Predictions of a model fitted to DFT for known or invented materials (not calculations).

With ML-r²SCAN, we obtain for rhombohedral YTa3(PO4)6 (space group R3) a sub-gap reflectivity R of 0.072.
With ML-r²SCAN, we obtain for monoclinic Ag20Bi3SbO16 (space group P21/c) a sub-gap reflectivity R of 0.213.
Calculations on γ-Cu2V2O7 with ML-r²SCAN yield a sub-gap reflectivity R of 0.156.
With ML-HSE06, we obtain for monoclinic BeB2S4 (space group Cc) a sub-gap reflectivity R of 0.172.